Properties predicted by machine learning for real and hypothetical materials.

- reznitskyite (CaMgVO4F): ML-r2SCAN meta-GGA index of refraction 1.77
- Cl2 F2 K3 Na1 (Cmcm): ML-r2SCAN meta-GGA E_coh 3.60 eV per atom
- Ag1 Bi1 Rh1 Y1 (F-43m): ML-r2SCAN meta-GGA real part of the dielectric function at 633 nm 1.0
- Fe1 I6 Mn2 (Imm2): ML-r2SCAN+U+rVV10 energy separation to the next valence band of the same spin 0.022 eV
- Ni15 Rh2 Sn1 Ti3 (R3m): ML-r2SCAN meta-GGA ΔH_f (incl. SOC) -0.28 eV per atom
- C2 K1 Lu1 O6 (C2/c): ML-r2SCAN meta-GGA ZPE 99 meV atom⁻¹
- Y9As12Pd4Rh8 (Immm): ML-r2SCAN meta-GGA R at λ = 650 nm 45.8 %
- Sr3AsP2 (P-62m): ML-r2SCAN+rVV10 predicted derivative of the smallest direct gap with respect to ln V -0.56 eV
- Hf1 Ni2 O5 (P-3m1): ML-r2SCAN+U+rVV10 largest site-resolved magnetic moment 1.65 μ_B
- K3Na2LiAsP17 (P1), at 300 K: ML-r2SCAN+rVV10 lattice thermal diffusivity α_L 0.280 mm²/s
- Ca1 Cs2 Ge1 Se4 (I-42m): ML-r2SCAN meta-GGA ρ 4.12 g/cm3
- Ir1 Mg1 Rh2 Y1 Zn1 (Cm): ML-r2SCAN meta-GGA minimum plasma frequency 3.03 eV
- Ag1 F9 In2 Zn1 (C2): ML-r2SCAN meta-GGA Frohlich constant for electrons 3.65
- Cu1 Mn4 Nb1 (Immm): ML-r2SCAN meta-GGA highest plasma frequency ω_p in any direction 2.44 eV
- B2 Ca1 O8 Si2 (Pnma): ML-r2SCAN meta-GGA single-crystal elastic constant C11 204 GPa
- SrCrIrCO9 (P-1): ML-r2SCAN meta-GGA phonon cut-off frequency ν_max 1307 1/cm
- Nb4CuB (P4/mcc): ML-r2SCAN meta-GGA density of electronic states at ε_F 0.77 per eV per atom
- Ga(010)–SnO(001) interface: ML-r2SCAN+rVV10 (remark: this method failed a lab check) angle of contact 119 °
- Ga1 Na3 O3 (C2/m), calculated at 300 K: ML-r2SCAN meta-GGA lattice contribution to the thermal conductivity with 100 nm grains 2.48 W/mK
- non-crystalline La0.75Lu0.25Ox: ML-r2SCAN+rVV10 (remark: a learned potential made the glass) average cation coordination number 6.13
- Ag1 In1 Se1 Te1 (P1), calculated at 300 K: ML-r2SCAN meta-GGA heat-capacity-weighted anharmonic linewidth-to-frequency ratio in percent 5.60
- Mn1 Nb2 O2 Se4 (Cmce): ML-r2SCAN+rVV10 phonon cut-off frequency ν_max 699 1/cm
- ZrO2(110) (Fm-3m)/Sc2O3(110) (Ia-3) junction: ML-r2SCAN+rVV10 dipole potential step across the interface 0.50 eV
- Cl6 K1 Rb2 Rh1 (P-3m1): ML-r2SCAN+rVV10 shifted to the HSE06 gap photon energy at which the direct absorption coefficient reaches 1 μm⁻¹ 3.77 eV